{"formula": "AgZn2", "sg": "Cm, No. 8", "xc": "ML-r2SCAN", "bulk modulus B_0 [GPa]": 103}
{"formula": "CsCeCuS3", "sg": "Cmcm, No. 63", "xc": "ML-r²SCAN+rVV10", "bulk modulus B_0 [GPa]": 36.1}
{"formula": "NaRhGa2", "sg": "P-3m1, No. 164", "xc": "ML-r²SCAN+rVV10", "bulk modulus B_0 [GPa]": 47.6}
{"formula": "HoNi2Ir2", "sg": "I4/mmm, No. 139", "xc": "ML-r2SCAN", "bulk modulus B_0 [GPa]": 201}
{"formula": "Sc3CoIr2Sn3", "sg": "P-62m", "xc": "ML-r2SCAN", "bulk modulus B_0 [GPa]": 135}
{"formula": "UHIBr", "sg": "C2/c, No. 15", "xc": "ML-r²SCAN+rVV10", "bulk modulus B_0 [GPa]": 23.1}
{"formula": "ordered Ge0.1875Si0.8125", "sg": "P1, No. 1", "xc": "ML-r2SCAN", "bulk modulus B_0 [GPa]": 93}
{"formula": "SrCa3Lu8O16", "sg": "Pmn21", "xc": "ML-r2SCAN", "bulk modulus B_0 [GPa]": 139}